Surrogate-model predictions

According to estimated r2SCAN+rVV10, hexagonal AlN (0001)B deposited on rhombohedral RbSmO2 (0001) has a work of separation of 0.8 J/m².
According to estimated r2SCAN+rVV10, tetragonal CoPt (101) deposited on trigonal Ge2As2Te5 (0001) (remark: this method failed a lab check: work of separation) has a work of separation of 1.4 J/m².
According to estimated r2SCAN+rVV10, orthorhombic YGe3 (010) deposited on orthorhombic PdP2O6 (210) (remark: this method failed a lab check: work of separation) has a work of separation of 3.3 J/m².
At the estimated r2SCAN+rVV10 level, monoclinic CoGe (110) deposited on cubic YZn (110) shows a work of separation of 3.1 J/m².
At the estimated r2SCAN+rVV10 level, tetragonal RuO2 (110) deposited on cubic YZn (100) shows a work of separation of 5.2 J/m².
According to estimated r2SCAN+rVV10, orthorhombic TiB (101) deposited on tetragonal CoPt (101) has a work of separation of 4.6 J/m².
At the estimated r2SCAN+rVV10 level, hexagonal LaZn5 (10-10) deposited on hexagonal CuS (0001) shows a work of separation of 2.3 J/m².
At the estimated r2SCAN+rVV10 level, Cmcm YGe3(010) on Pnma CoB(210) shows a work of separation of 3.4 J/m².